# A fitted model's guesses for possibly hypothetical materials

We ran ML-r2SCAN meta-GGA on monoclinic Y<sub>4</sub>PdPS<sub>2</sub> (P2/m, No. 10) and found that its reflectance at the dip is 23.7 %.

When Y3Nb2Ni2C2 (C2/m) is calculated with ML-r2SCAN meta-GGA, the reflectance at the dip is 43.2 %.

When tetragonal LaRhSb<sub>6</sub> (P4/mmm, No. 123) is calculated with ML-r2SCAN meta-GGA, the reflectance at the dip is 55.0 %.

We ran ML-r2SCAN meta-GGA on rhombohedral NiAl<sub>3</sub>Ge<sub>3</sub> (R-3m, No. 166) and found that its reflectance at the dip is 47.9 %.